{"formula": "Li5HfAs3", "sg": "C2/c", "case": "(100) surface", "xc": "ML-DFT (r2SCAN)", "ionization potential (IP) [eV]": 3.93}
{"formula": "calcium gallate (410)", "sg": "Pnma", "xc": "ML-DFT (r2SCAN)", "ionization potential (IP) [eV]": 5.64}
{"formula": "cupric oxide (110)", "sg": "Fm-3m", "xc": "ML-r2SCAN+U+rVV10", "ionization potential (IP) [eV]": 5.66}
{"formula": "chalcopyrite silver aluminum telluride (110)", "xc": "ML-DFT (r2SCAN)", "ionization potential (IP) [eV]": 5.57}
{"formula": "K2CuAs (potassium copper arsenide)", "sg": "Cmcm", "case": "(011) surface", "xc": "ML-r2SCAN+rVV10", "ionization potential (IP) [eV]": 2.06}
{"formula": "Li2Fe2Ru2O9", "sg": "Pbcn", "case": "(310) surface", "xc": "ML-DFT (r2SCAN)", "ionization potential (IP) [eV]": 5.71}
{"formula": "1T-Li2NiO2 (0001)", "xc": "ML-DFT (r2SCAN)", "ionization potential (IP) [eV]": 2.87}
{"formula": "K6AgRu2RhO8 (01-12)", "sg": "R3", "xc": "ML-DFT (r2SCAN)", "ionization potential (IP) [eV]": 2.07}
{"formula": "TaO(AsO4)", "sg": "Pnma", "case": "(100) surface", "xc": "ML-DFT (r2SCAN)", "ionization potential (IP) [eV]": 8.92}
{"formula": "rubidium superoxide (101)", "sg": "Cccm", "xc": "ML-DFT (r2SCAN)", "ionization potential (IP) [eV]": 3.41}
{"formula": "GeB4O8 (012)", "sg": "Pcca", "xc": "ML-DFT (r2SCAN)", "ionization potential (IP) [eV]": 8.04}
{"formula": "CeHfZrO6", "sg": "C2/c", "case": "(110) surface", "xc": "ML-DFT (r2SCAN)", "ionization potential (IP) [eV]": 6.91}
{"formula": "wurtzstannite silver zinc tin sulfide (110)", "xc": "ML-r2SCAN+rVV10", "ionization potential (IP) [eV]": 5.77}
{"formula": "LaNbReO6 (lanthanum niobium rhenium oxide)", "sg": "P-1", "case": "(001) surface", "xc": "ML-DFT (r2SCAN)", "ionization potential (IP) [eV]": 3.31}
{"formula": "RbGe9Te12AsPb4", "sg": "Pnma", "case": "(001) surface", "xc": "ML-r2SCAN+rVV10", "ionization potential (IP) [eV]": 4.32}
{"formula": "Ba3Ga3N5 (barium gallium nitride)", "sg": "P-1", "case": "(100) surface", "xc": "ML-DFT (r2SCAN)", "ionization potential (IP) [eV]": 2.12}